Calculated results with some random noise added

α-Al2O3, Cl_O | approximate hybrid DFT (HSE06) (remark: the host may rearrange around Cl_O(-1)) | (+/−) level relative to the valence band maximum: 7.81 eV